Approximate values from a learned model:

Crystal, Symmetry, Method, n(0)
orthorhombic BrSeY, Pmmn, ML-r²SCAN+rVV10 shifted to the HSE06 gap, 2.2
rhombohedral Co₂NiO₁₂Tc₃Zn₃, R3, ML-r²SCAN+U shifted to the HSE06 gap, 2.4
Y(SeO3)F, P21, ML-r²SCAN shifted to the HSE06 gap, 1.7
EuBi2O4Br, P4/mmm, ML-r²SCAN shifted to the HSE06 gap, 2.2
triclinic C₉Li₁₄N₃O₁₀S₃Sm, P1̄, ML-r²SCAN+rVV10 shifted to the HSE06 gap, 1.8
orthorhombic Br₂Cs₂CuF₂, Pmm2, ML-r²SCAN+rVV10 shifted to the HSE06 gap, 1.7
monoclinic AsMn₂O₄Sn, C2, ML-r²SCAN+U shifted to the HSE06 gap, 2.5
orthorhombic K₂Se₅, Cmcm, ML-r²SCAN+rVV10 shifted to the HSE06 gap, 2.7